BaAuZn2Si (I4mm), (110) surface plane by ML-r²SCAN -> ΔE_ads(OH) at the r²SCAN level -1.36 eV
Ca3LaPd4 (P4/mmm), (104) surface plane by ML-RPBE -> DFT-RPBE adsorption energy E_ads of H -0.40 eV
Sr2Ca2BiSbO9 (R-3c), (0001) surface plane by an ML model of the study of adsorption in HSE06 (starting from r²SCAN's structures) -> HSE06 ΔE_ads(F) 0.88 eV
Pd2Ga (Cmc21), (110) surface plane by ML-RPBE -> DFT-RPBE adsorption energy E_ads of H -0.11 eV
NdNb2Ge2 (P2/m), (001) surface plane by an ML model of the study of adsorption in HSE06 (starting from r²SCAN's structures) -> adsorption energy E_ads of H2O calculated with the HSE06 hybrid functional -0.95 eV
Sr2Pt2Al (P21/c), (100) surface plane by an ML model of the study of adsorption in HSE06+D4 (starting from r²SCAN's structures) -> E_ads of OH (HSE06+D4) -1.99 eV
Zr2Au2Pt (P4/mbm), (310) surface by an ML model of the study of adsorption in HSE06+D4 (starting from r²SCAN's structures) -> E_ads of CO (HSE06+D4) -2.12 eV
MAX-phase V2GaN, (10-10) surface plane by ML-r²SCAN -> ΔE_ads(OH) at the r²SCAN level -1.07 eV
Rh3SbTe2 (Cmcm), (010) surface by ML-RPBE -> DFT-RPBE adsorption energy E_ads of H -0.17 eV
Th5Ag3Te3As5 (P3m1), (11-20) surface plane by ML-RPBE -> DFT-RPBE adsorption energy E_ads of H -0.30 eV
ZnSe (F-43m), (110) surface plane by an ML model of the study of adsorption in HSE06+D4 (starting from r²SCAN's structures) -> adsorption energy ΔE_S calculated with HSE06+D4 0.86 eV
U3Co2Zn3 (P-62m), (11-21) surface by an ML model of the study of adsorption in HSE06 (starting from r²SCAN's structures) -> HSE06 ΔE_ads(H) -0.71 eV
Ga3Ir5 (C2/c), (20-1) surface plane by ML-r²SCAN -> r²SCAN adsorption energy of O 0.32 eV
CaPdGa2 (Cmcm), (010) surface plane by ML-RPBE -> DFT-RPBE adsorption energy E_ads of O -1.17 eV
LiLa3Te4 (I4/mmm), (100) surface plane by ML-r²SCAN -> ΔE_ads(NH3) at the r²SCAN level -0.82 eV
YIr3CuB (P6/mmm), (20-21) surface plane by ML-r²SCAN -> r²SCAN adsorption energy of H -0.98 eV
SrPt3V2 (C2/m), (100) surface plane by an ML model of the study of adsorption in HSE06 (starting from r²SCAN's structures) -> HSE06 ΔE_ads(H) -0.71 eV
BaTb2Te4 (P2/m), (001) surface plane by an ML model of the study of adsorption in HSE06 (starting from r²SCAN's structures) -> adsorption energy E_ads of NH3 calculated with the HSE06 hybrid functional -0.71 eV
TaO (Pm-3m), (100) surface plane by ML-r²SCAN -> r²SCAN adsorption energy of H -0.75 eV
BRhGe2 (Pmc21), (100) surface plane by ML-RPBE -> DFT-RPBE adsorption energy E_ads of H -0.22 eV
Hf3TaC4 (Cmmm), (201) surface by ML-RPBE -> DFT-RPBE adsorption energy E_ads of O 0.31 eV
LaTi2Ni2 (I4/mmm), (001) surface plane by ML-r²SCAN -> r²SCAN adsorption energy of H -0.81 eV
WO3 (P63), (10-12) surface plane by an ML model of the study of adsorption in HSE06+D4 (starting from r²SCAN's structures) -> E_ads of OH (HSE06+D4) 1.53 eV
TiCr4As4 (I4/m), (110) surface plane by ML-r²SCAN -> r²SCAN adsorption energy of H 0.12 eV